Surrogate-model predictions for materials that may not exist (not first-principles results).

Cs2SrNp2O7 in I4/mmm, No. 139 / ML-HSE / estimated smallest valence-to-conduction band separation at the same k-point: 2.92 eV
BaRhCuGe2 in I-4m2 / ML-r²SCAN / universal anisotropy index A^U: 1.94
Hf3Mg3Zr2Sc3Ni6O22 in C2/m, No. 12 / ML-r2SCAN+U / maximum spin moment within an atomic sphere: 1.48 μ_B
Sr2Ni2Sn3Ir in P1, No. 1 / ML-r²SCAN / imaginary part of the interband dielectric function at 0.75 eV: 39.1
Er2CoC6 in P4/mbm, No. 127 / ML-r²SCAN (remark: 4f moments left out) / largest atomic magnetic moment: 0.60 μ_B
Bi2CuCoO6 in I4/m, No. 87 / ML-r2SCAN+U / phonon free energy at 600 K: -76 meV per atom
ThIrC in P42/mmc / ML-r²SCAN / ωp,max: 5.57 eV
Sr2Ge2Si in P-1 / ML-r²SCAN / cohesive energy per atom: 3.78 eV/atom